{"formula": "PtCd3Be3Se6S2", "sg": "No. 26", "xc": "ML-r2SCAN and r2SCAN+rVV10", "static εr": 10.7}
{"formula": "Sr2O2", "sg": "I41/acd", "case": "(001) surface", "xc": "ML-DFT-r2SCAN", "surface energy per unit area [J/m2]": 0.55}
{"formula": "c-BN(001)–Y2Au interface", "xc": "ML-r2SCAN with HSE06 band edges", "remark": "this method failed a lab check", "ΦBn [eV]": 3.44}
{"formula": "SnO2(110) deposited on CdCN2(11-20)", "xc": "ML-r2SCAN+rVV10", "remark": "this method failed a lab check", "work of separation [J/m2]": 1.13}
{"formula": "ScBi7Sn6O24", "sg": "P1", "xc": "ML-DFT-r2SCAN", "valence-band hole effective mass [m0]": 5.8}
{"formula": "Zn3RhLa", "sg": "No. 11", "case": "(103)-oriented surface", "xc": "ML-DFT-r2SCAN", "surface energy per unit area [J/m2]": 1.05}
{"formula": "amorphous Y0.8Al0.2O1.286N0.143", "xc": "ML-r2SCAN+rVV10", "remark": "a learned potential made the glass", "E-modulus [GPa]": 113}
{"formula": "Bi2O6Se", "sg": "No. 15", "case": "H_i center", "xc": "an ML model of the study of a defect (r2SCAN, against HSE06's band edges)", "remark": "further charges may be stable", "defect formation energy for a midgap Fermi level, minimized over the allowed atomic chemical potentials [eV]": 0.54}
{"formula": "amorphous B69Y25Sr6 oxide", "xc": "ML-r2SCAN+rVV10", "remark": "a learned potential made the glass", "E-modulus [GPa]": 70}
{"formula": "AgInTe2(001)/Ag2ZnSnS4(001) heterostructure, coincidence cell 2", "xc": "ML-r2SCAN+rVV10 with HSE06 band edges", "valence band offset (AgInTe2 relative to Ag2ZnSnS4) [eV]": 0.18}
{"formula": "TaSn2O5N", "sg": "No. 14", "xc": "ML-DFT-HSE06", "static εr": 35.3}
{"formula": "Sn", "sg": "No. 227", "case": "isolated Ba solute atom", "xc": "ML-DFT-r2SCAN", "solution enthalpy referenced to the pure solute element [eV]": -0.02}